Estimates from a network trained on simulations for real and hypothetical materials (not simulated directly)

When CaNb4O8 (Cm, no. 8) is calculated with ML-r2SCAN+rVV10, the shear modulus G is 94 GPa.
When LaGd7S12 (P4_2/mmc, no. 131) is calculated with ML-r2SCAN meta-GGA, the shear modulus G is 32.5 GPa.